Q: What does ML-r²SCAN give for a (10-1)-oriented Ga21Si2As21 surface (space group P1, no. 1)?
A: The ionization energy is 4.99 eV.

Q: What does ML-r²SCAN give for CaHf/hafnium oxide, with 4.5 O/nm² at the interface (remark: a learned potential made the glass)?
A: The unrelaxed work of separation is 3.29 J m-2.

Q: What does ML-r2SCAN+rVV10 give for Pd20Te7 (11-20) on top of lead zirconate (001) (remark: this method failed a lab check)?
A: The interfacial work of separation is 1.14 J m-2.

Task: estimate the ML-r²SCAN result for RbV(SO4)2 (space group Pc, no. 7).
Answer: bulk modulus K 34.3 GPa